Estimates, from a fitted model

Columns: ML-estimated highest phonon frequency [cm-1]; ML-estimated total thermal conductivity [W/(m K)]
Zn0.06Hg0.94Te 155, 1.1
Li2.6Mn3Ni0.4O8 (P4332) 673, 3.6
NaAgS2 353, 0.9
AlI (aluminum monoiodide) 284, 1.8
PrCuSi2 (P4/nmm) 373, 21
Ta2Ni3O8 831, 4.2
Li4CrTaO6 744, 2.1
ZnSb3F 251, 2.8
Hf3.7Zr0.3N2.48 548, 18
Tl2GeF6 582, 1.1
Li0.3TaSe0.1S1.9 449, 2.5
Dy2Fe4Cu2O11 685, 3.7
Pr20Rh8O19 470, 10
Rb5Sb3Si 382, 0.67
KAg(CuN)2 731, 2.4
Cs2NaMnSb6C6 1180, 1.8